## Zn0.4375Cd0.5625Se/In0.0625Al0.9375As0.3125P0.6875 heterojunction, coherently strained to (001)-oriented GaAs
ML-HSE06 with spin–orbit coupling results
remark: this method failed a lab check
hole barrier from the first layer into the second: -0.1 eV